{"formula": "non-crystalline As27Ga16Ge32S25", "xc": "ML-r2SCAN+D3", "remark": "a learned potential made the glass", "predicted gap without tail states [eV]": 1.47}
{"formula": "ZnHf2O5", "sg": "#36", "xc": "ML-r2SCAN", "electronic permittivity by r2SCAN": 3.91}
{"formula": "non-crystalline Si0.58La0.32Ti0.1O1.84", "xc": "ML-r2SCAN with HSE06's shift", "remark": "a learned potential made the glass; this method failed a lab check", "predicted Tauc gap [eV]": 4.74}
{"formula": "Ba9Zn2In2As6P4", "sg": "#15", "case": "(1 0 1) surface", "xc": "ML-r2SCAN+rVV10", "surface energy [J/m²]": 0.72}
{"formula": "Bi2AsS2", "sg": "C2/m", "case": "Cl on S's site", "xc": "ML-HSE06", "remark": "further charges may be stable", "transition level above valence band (+1/0) [eV]": 0.63}
{"formula": "Pnma GdAlO3(100) on I-42m Cu2CdSiTe4(103), fit 2", "xc": "ML-r2SCAN+rVV10 with HSE06 band edges", "remark": "4f levels left out", "valence offset (film less substrate) [eV]": -3.14}
{"formula": "amorphous Ge22Ga32Te33Se13", "xc": "ML-r2SCAN", "remark": "a learned potential made the glass", "static dielectric constant": 17.3}
{"formula": "amorphous Ti35Al29Fe21Si15 oxide", "xc": "ML-r2SCAN", "remark": "a learned potential made the glass", "static dielectric constant": 13.4}